# Learned estimates of DFT results for known or invented materials (not first-principles results)

Task: estimate the ML-r2SCAN result for a TiGa$_{3}$ contact on c-BN (110).
Answer: interface energy 3.37 J/m²